Learned estimates of DFT results for real and hypothetical materials

With ML-r2SCAN, we obtain for ordered Ba0.5Sr0.5PdAl2 (Amm2) an ε2 at 0.5 eV excluding the intraband (Drude) term of 61.

Calculations on a NaZrON(001) slab (Pmmn) with ML-r2SCAN yield a direction-averaged surface stress (tensile positive) of 0.31 N/m.